Wherever a method is named below, the value is a machine-learned estimate of what it would give, not a calculation or measurement. Some random noise has been added.

Next is W on Ge's site next to interstitial Pt in diamond-cubic Ge (Fd-3m), where surrogate DFT-HSE06 puts the binding energy E$_b$ (neutral pair from neutral constituents, energy cost of separating the pair) at 1.67 eV.
The surrogate DFT-HSE06 value of the binding energy (positive if they attract) (between neutral defects) for the complex formed by a P monovacancy and Ni at an interstitial site in InP is 2.0 eV.
We report the surrogate DFT-r2SCAN energy of segregation (dopant at the optimal interface site minus dopant in the semiconductor) for the Y₃Si₅/SiGe (100) heterointerface hosting a single As atom replacing Si (remark: an idealized interface) as -1.41 eV.
Question: For diamond-cubic Ge (Fd-3m) containing an interstitial Zr atom attached to the Ga2V complex, what is the interstitial trapping energy (energy before capture minus energy after, neutral charge states throughout) in surrogate DFT-HSE06? Answer: 2.5 eV.
The binding energy of the complex (neutral pair from neutral constituents, positive means attraction) for a complex of a Cu interstitial and Mn incorporated on the Mg sublattice (Cu_i–Mn_Mg) in cubic MgO (Fm-3m, cubic), according to surrogate DFT-HSE06, is 1.4 eV.
Checked the surrogate DFT-HSE06 total association energy (energy released when the vacancy and all dopants come together, all species neutral) for the vacancy-dopant cluster Mg2Bi2V in α-germanium and got 5.7 eV.
The surrogate r²SCAN+rVV10 functional places the impurity-modified work of separation for Cu (111) bonded to TaN-terminated TaN (112̄1) (ε-TaN structure) with 2.9 atoms/nm² of F in between (remark: this method has passed no lab check, and failed one on pairs that react) at 1.39 J/m².
Within surrogate r²SCAN+rVV10, the relaxed separation work (lower of the values for leaving the impurity on the film or on the substrate) for B-terminated Ta₂B (001) (CuAl2 structure) coated with K (110), with Ti at 3.0 atoms per nm² at the boundary (remark: this method has passed no lab check, and failed one on pairs that react) comes to 1.2 J/m².
